Machine-learning estimates, not calculations

With ML-HSE06, we obtain for Sb hopping between interstitial positions in zinc blende GaP (F4̄3m, #216) (+1 charge state) a migration barrier of 0.9 eV. Calculations on Cd hopping between interstitial positions in zircon-type HfSiO₄ (I4₁/amd, #141) (+2 charge state) with ML-HSE06 yield a migration barrier of 0.2 eV. With estimated HSE06, we obtain for Fe hopping between interstitial positions in zinc blende ZnTe (F4̄3m, #216) (+1 charge state) a migration barrier of 0.46 eV. With ML-HSE06, we obtain for C migration by the vacancy mechanism in GaAs (F-43m) (zinc-blende, on As's site, paired with a vacancy of As, charge -2) a migration barrier of 2.38 eV. With ML-r²SCAN, we obtain for I hopping between interstitial positions in bixbyite In₂O₃ (Ia3̄, #206) (+3 charge state) a migration barrier of 1.46 eV. With surrogate r²SCAN, we obtain for V_Nb-mediated Sc_Nb diffusion in bcc Nb (Im3̄m, #229) a migration barrier of 0.98 eV. Calculations on V_Zn-mediated Sb_Zn diffusion in zinc blende ZnSe (F4̄3m, #216) (+1 charge state) with surrogate HSE06 yield a migration barrier of 1.81 eV. With ML-r²SCAN, we obtain for Ag migration by the vacancy mechanism in HfO2 (P21/c) (monoclinic, on Hf's site, paired with a vacancy of Hf, charge -6) a migration barrier of 2.49 eV. Calculations on Mn hopping between interstitial positions in θ-Al₂O₃ (C2/m, #12) (+1 charge state) with estimated HSE06 yield a migration barrier of 0.36 eV. Calculations on Ta hopping between interstitial positions in tetragonal SnO (P4/nmm, #129) (+5 charge state) with ML-predicted r²SCAN yield a migration barrier of 1.44 eV. With ML-r²SCAN, we obtain for Al hopping between interstitial positions in monoclinic ZrO₂ (P2₁/c, #14) (+1 charge state) a migration barrier of 2.43 eV. Calculations on H hopping between interstitial positions in rutile TiO₂ (P4₂/mnm, #136) (-1 charge state) with ML-predicted r²SCAN yield a migration barrier of 0.76 eV. Calculations on In hopping between interstitial positions in tetragonal TiSrO₃ (I4/mcm, #140) (+1 charge state) with surrogate HSE06 yield a migration barrier of 1.13 eV. With ML-estimated HSE06, we obtain for V_O-mediated P_O diffusion in wurtzite BeO (P6₃mc, #186) (+3 charge state) a migration barrier of 2.67 eV. With ML-predicted r²SCAN, we obtain for Si hopping between interstitial positions in fluorite-type CaF₂ (Fm3̄m, #225) (-2 charge state) a migration barrier of 0.92 eV. Calculations on V_Ga-mediated Cu_Ga diffusion in β-Ga₂O₃ (C2/m, #12) (-4 charge state) with surrogate r²SCAN yield a migration barrier of 2.06 eV. Calculations on F hopping between interstitial positions in bulk 2H-WSe₂ (P6₃/mmc, #194) (+1 charge state) with ML-estimated r²SCAN yield a migration barrier of 1.32 eV. Calculations on Sr hopping between interstitial positions in α-quartz GeO₂ (P3₁21, #152) (+2 charge state) with ML-HSE06 yield a migration barrier of 0.47 eV. With ML-estimated r²SCAN, we obtain for S hopping between interstitial positions in wurtzite GaN (P6₃mc, #186) (-2 charge state) a migration barrier of 1.29 eV. With estimated r²SCAN, we obtain for Pd hopping between interstitial positions in diamond-cubic Ge (Fd3̄m, #227) (+1 charge state) a migration barrier of 0.12 eV. With ML-HSE06, we obtain for Ti migration by the vacancy mechanism in Si (Fd-3m) (diamond-cubic, on Si's site, paired with a vacancy of Si, charge +1) a migration barrier of 1.97 eV. Calculations on Ta hopping between interstitial positions in 3C-SiC (F4̄3m, #216) (neutral) with estimated HSE06 yield a migration barrier of 1.59 eV. Calculations on Ca hopping between interstitial positions in zircon-type ZrSiO₄ (I4₁/amd, #141) (+2 charge state) with ML-predicted HSE06 yield a migration barrier of 0.32 eV. Calculations on La hopping between interstitial positions in bixbyite Sc₂O₃ (Ia3̄, #206) (+3 charge state) with surrogate r²SCAN yield a migration barrier of 2.27 eV.